Machine-learning estimates for materials that may not exist.

trigonal BaCuS2 in P3m1 by ML-DFT-r2SCAN (remark: without LO-TO splitting) => top zone-centre optical mode 329 cm-1
trigonal Ba2CaMg2As4 in P-3m1 by ML-r2SCAN and r2SCAN+rVV10 => static dielectric constant κ 15
(112)-oriented orthorhombic WNi2C4 surface in Immm by ML-DFT-r2SCAN => oxygen adsorption energy calculated with the r²SCAN functional -0.6 eV
tetragonal InSn2Br5 in I4/mcm by ML-r2SCAN+rVV10 => CBM effective mass 0.5 m_e
hexagonal Y3Pu3In3Br16Cl3 in P-62m by ML-r2SCAN+rVV10 => bulk elastic modulus 20 GPa
triclinic BrO3 in P-1 by ML-r2SCAN+D4 => bulk elastic modulus 16 GPa
amorphous Zr81Mg19 oxynitride with 50% N by ML-r2SCAN+rVV10 (remark: a learned potential made the glass) => tensile modulus 145 GPa
orthorhombic TiTa5W5B2 in Amm2 by ML-DFT-r2SCAN => formation energy -0.3 eV atom⁻¹
triclinic CaBiAuO4 in P1 by ML-DFT-r2SCAN => average linear thermal expansion coefficient at 300 K 10 ppm/°C
triclinic NaCeP2S6 in P-1 by ML-DFT-r2SCAN => isotope-pure κph at T = 300 K, averaged over directions (BTE, r2SCAN) 0.9 W m-1 K-1
LiSrAs in Pnma, Si on Sr's site by ML-DD-RSH-CAM (remark: further charges may be stable) => (0/-) level relative to the valence band maximum 1.5 eV
NaTaO3–K0.5Na0.5TaO3 heterointerface, (001) orientation, at the in-plane lattice constant of SrTiO3 by an ML model of a dielectric-dependent hybrid + SOC (remark: this method failed a lab check) => valence band discontinuity ΔEv (positive if higher in the first layer) -0.1 eV